ML-r2SCAN predicts that VPdCo2 (No. 139) has a v_F,rms of 3.36 ×10⁵ m/s.
ML-r2SCAN gives Sc3Ga3As6Pd4 (P63mc) a v_F,rms of 3.44 ×10⁵ m/s.
ML-r2SCAN gives YNiAs2 (No. 8) a v_F,rms of 4.40 ×10⁵ m/s.
ML-r2SCAN predicts that Pd3BaSb8 (No. 123) has a v_F,rms of 6.00 ×10⁵ m/s.